Surrogate-model predictions for materials that may not exist (not first-principles results).

With ML-r2SCAN+rVV10 with HSE06 band edges, we obtain for the P4/nmm CuMnAs (100)/Fm$\bar{3}$m PbS (111) contact (remark: this method failed a lab check) an electron barrier of -0.03 eV.